Surrogate-model predictions

| Crystal | Functional | Remark | Ideal work of separation [J m-2] |
|---|---|---|---|
| MoGe$_{2}$(001) deposited on Ca$_{2}$GeO$_{4}$(101) | ML-estimated r2SCAN+rVV10 | this method failed a lab check: work of separation | 1.45 |
| Ta$_{2}$C(01-11) deposited on TmIn$_{3}$(110) | ML-estimated r2SCAN+rVV10 | - | 2.42 |
| NbGa$_{3}$(112) deposited on ScB$_{2}$(11-20) | ML-estimated r2SCAN+rVV10 | - | 3.41 |
| Pt$_{2}$Si$_{3}$(0001) deposited on α-W(111) | ML-estimated r2SCAN+rVV10 | - | 4.42 |
| CaZrO$_{3}$(100) deposited on MnSe(100) | ML-estimated r2SCAN+rVV10 | - | 1.15 |
| α-W(100) deposited on MnGa(001) | ML-estimated r2SCAN+rVV10 | - | 4.9 |
| Ni$_{2}$In$_{3}$(10-10) deposited on K(100) | ML-estimated r2SCAN+rVV10 | - | 1.15 |
| orthorhombic PtSi(011) on rhombohedral LiCoO2(0001) | ML-estimated r2SCAN+rVV10 | this method failed a lab check: work of separation | 0.79 |
| Ta(110) deposited on CaCN$_{2}$(01-12) | ML-estimated r2SCAN+rVV10 | this method failed a lab check: work of separation | 1.15 |
| TaSe$_{3}$(001) deposited on PtSb(10-11) | ML-estimated r2SCAN+rVV10 | - | 1.01 |
| α-W(100) deposited on BaNiF$_{6}$(10-10) | ML-estimated r2SCAN+rVV10 | this method failed a lab check: work of separation | 3.17 |
| IrO$_{2}$(110) deposited on HoRh(110) | ML-estimated r2SCAN+rVV10 | - | 3.97 |
| Pnma CoB(210) on I-42m Cu2CdGeSe4(001) | ML-estimated r2SCAN+rVV10 | this method failed a lab check: work of separation | 1.36 |
| ThN(100) deposited on MnAs(10-10) | ML-estimated r2SCAN+rVV10 | - | 1.67 |
| Cu$_{2}$SnTe$_{3}$(101) deposited on Ba$_{3}$SnO(111) | ML-estimated r2SCAN+rVV10 | - | 1.52 |
| Pb(111)/Si$_{2}$N$_{2}$O(110) | ML-estimated r2SCAN+rVV10 | this method failed its lab check | 0.86 |
| cubic TaN(100) deposited on SrTiN$_{2}$(001) | ML-estimated r2SCAN+rVV10 | this method failed a lab check: work of separation | 0.89 |
| PtCoO$_{2}$(01-12) deposited on hexagonal NbN(10-11) | ML-estimated r2SCAN+rVV10 | - | 3.64 |
| cubic NbN(100) deposited on KLaS$_{2}$(0001) | ML-estimated r2SCAN+rVV10 | this method failed a lab check: work of separation | 0.27 |
| Pm-3m RuAl(100) on P63/mmc Pt2B(0001) | ML-estimated r2SCAN+rVV10 | - | 4.13 |
| Bi$_{4}$Te$_{3}$(10-14) deposited on CsS(010) | ML-estimated r2SCAN+rVV10 | - | 0.37 |
| MoP(10-11) deposited on K$_{2}$UO$_{4}$(001) | ML-estimated r2SCAN+rVV10 | this method failed a lab check: work of separation | 0.98 |
| CaGa$_{4}$O$_{7}$(110) deposited on RuP$_{2}$(010) | ML-estimated r2SCAN+rVV10 | - | 1.79 |
| NbAs(001) deposited on SiC(100) (F-43m) | ML-estimated r2SCAN+rVV10 | this method failed a lab check: work of separation | 5.28 |
| P63/mmc Mg(0001) on R-3 NaBiO3(0001) | ML-estimated r2SCAN+rVV10 | this method failed a lab check: work of separation | 6.16 |
| PtS(101) deposited on Ba$_{4}$As$_{2}$O(001) | ML-estimated r2SCAN+rVV10 | - | 1.24 |
| SrAl$_{4}$O$_{7}$(001) deposited on SnTe(110) | ML-estimated r2SCAN+rVV10 | - | 0.96 |
| TaS$_{2}$(0001) deposited on AlInAs$_{2}$(100) [zincblende (110)] | ML-estimated r2SCAN+rVV10 | this method failed a lab check: work of separation | 0.62 |
| PtTe$_{2}$(0001) deposited on Re(0001) | ML-estimated r2SCAN+rVV10 | - | 1.96 |
| Pnnm PtGe2(101) on Fm-3m NdS(100) | ML-estimated r2SCAN+rVV10 | - | 1.63 |
| F-43m SiC(111)B on P42/nmc HfO2(101) | ML-estimated r2SCAN+rVV10 | - | 2.67 |
| Pm-3m RuAl(110) on Pnnm Zr2Se(100) | ML-estimated r2SCAN+rVV10 | - | 2.6 |